Compound & Symmetry & Functional & Mean electron mass [electron masses] \\
\hline
Ba3Sr3CrFeO10 & Pnma & ML-DFT (r2SCAN) & 10 \\
Ba$_{3}$Pb$_{3}$Br$_{4}$Cl$_{10}$ & P4/mmm & ML-r2SCAN+rVV10 & 0.7 \\
AgInI$_{2}$ & P$\bar{6}$m2 & ML-r2SCAN+rVV10 & 0.4 \\
PBr$_{3}$ (phosphorus(III) bromide) & P6$_{3}$ & ML-r2SCAN+rVV10 & 2.2 \\
Sr$_{2}$Zn$_{3}$F$_{10}$ & C2/m & ML-DFT (r2SCAN) & 0.5 \\
Li6CoCl8 & Fm-3m & ML-r2SCAN+U+rVV10 & 16 \\
Ag$_{3}$TaTe$_{4}$ & P$\bar{4}$3m & ML-r2SCAN+rVV10 & 1.2 \\
P$_{6}$As$_{8}$Te$_{3}$ & P31m & ML-HSE06 with spin-orbit coupling where it matters, over all directions & 0.3 \\